Estimates, from a fitted model

Columns: ML-estimated bandgap [electron-volts]; ML-estimated shear modulus [GPa]; ML-estimated characteristic Debye temperature [K]; ML-estimated elastic modulus [GPa]; ML-estimated bulk modulus K [gigapascals]
Sr3Mo0.85Se0.15TaO8.5 (R-3m): 3.34, 54, 382, 138, 94
Ce5As2S9Cl3: 2.27, 24.1, 260, 62, 50.1
Cs₂.₄Tl₀.₆Sb₂I₉: 1.90, 6.4, 107, 16.1, 11.7
NaSi₂As₃: 1.58, 17.3, 252, 44.2, 37.9
Rb₂SiP₂: 1.95, 10.1, 199, 26.2, 22.0
Ba₀.₉₇Cs₀.₀₃Fe₂Se₃: 0.27, 14.8, 191, 38.8, 31.0
Mg₃B₅₀C₇.₆N₀.₄: 2.57, 178, 1238, 410, 205
HgCr2Se3.3S0.7: 0.78, 26.8, 205, 69, 79
WCl₂O₂F₄: 3.09, 8.2, 170, 20.9, 14.5
CdPrCsS₃: 3.08, 16.0, 194, 40.5, 28.3
In₀.₁₆Ga₀.₈₄P: 2.25, 49.3, 410, 124, 82
K₀.₇₅Rb₀.₂₅CeSe₂: 2.33, 17.1, 200, 45.2, 33.7
CeO₆Pb₂Ru: 1.01, 40.9, 279, 108, 115
CrSi₀.₉₉Ge₀.₀₁Te₃: 0.40, 19.1, 226, 46.8, 36.1
NaInSn2O6: 3.55, 71, 468, 181, 149
Tl2HgSn0.8O0.2Te4: 0.51, 10.6, 117, 27.1, 22.6
HgSnLi₂Se₄: 1.50, 13.5, 192, 34.9, 34.9
Ba₀.₄Eu₀.₆ZnSnS₄: 2.18, 20.3, 237, 52, 40.7
AlCl₃O₉: 7.41, 15.6, 312, 38.4, 22.2
CuLa0.35Ge0.65O2: 2.43, 37.7, 343, 98, 96
Gd₁.₅Lu₀.₅S₃: 1.96, 36.6, 272, 91, 81
VAg3Se4: 1.06, 9.2, 148, 24.1, 23.9
CdDyCsS₃: 3.20, 17.6, 197, 44.5, 30.0
BaSeSO₆: 5.12, 13.4, 236, 34.3, 30.5